Machine-learning estimates, not calculations

rutile SnO2, mobile interstitial Mo in charge state +1
functional: ML-r2SCAN
migration barrier: 1.02 eV

InGaZnO4 (space group P2/m), Ag replacing a Zn atom paired with Cd on the In site, an ordered alloy
functional: ML-predicted HSE06
binding energy, neutral complex from neutral partners: 0.27 eV